Surrogate-model predictions

crystal & method & remark & result \\
\hline
tetragonal TiGa3(112) deposited on hexagonal GaN(10-10) & estimated r2SCAN+rVV10 & this method failed a lab check: work of separation & work of separation (WoS) 2.26 J/m2 \\
interface between Tl(0001) and TiB(101) (FeB structure) & estimated r2SCAN+rVV10 & this method has passed no lab check, and failed one on pairs that react & interfacial cleavage energy 1.77 J/m2 \\
hexagonal MoTe2(0001) deposited on rhombohedral Sr3P2O8(0001) & estimated r2SCAN+rVV10 & - & work of separation (WoS) 0.3 J/m2 \\
cubic ZrRu(100) deposited on cubic Ge(110) & estimated r2SCAN+rVV10 & this method failed a lab check: work of separation & work of separation (WoS) 4.19 J/m2 \\
hexagonal WC(10-10) deposited on cubic LuPd(111) & estimated r2SCAN+rVV10 & - & work of separation (WoS) 3.33 J/m2 \\
tetragonal V8N(110) deposited on orthorhombic LaRh(001) & estimated r2SCAN+rVV10 & - & work of separation (WoS) 3.2 J/m2 \\
cubic TmAu(100) deposited on NaCl-type ThSe(100) & estimated r2SCAN+rVV10 & - & work of separation (WoS) 1.82 J/m2 \\
cubic Pd13Te3(100) deposited on rhombohedral Ni3Se2(10-11) & estimated r2SCAN+rVV10 & - & work of separation (WoS) 1.94 J/m2 \\
interface between Ni(001) and GaN(10−10) (wurtzite structure) & estimated r2SCAN+rVV10 & this method failed its lab check & interfacial cleavage energy 2.84 J/m2 \\
P42/mnm TaO2(100) on Fm-3m SrTe(100) & estimated r2SCAN+rVV10 & this method failed a lab check: work of separation & work of separation (WoS) 0.87 J/m2 \\
P6/mmm MgB2(0001) on P4/mbm Mo3B2(100) & estimated r2SCAN+rVV10 & - & work of separation (WoS) 5.14 J/m2 \\
α-Ta(110) deposited on orthorhombic Rb2S5(001) & estimated r2SCAN+rVV10 & this method failed a lab check: work of separation & work of separation (WoS) 4.02 J/m2 \\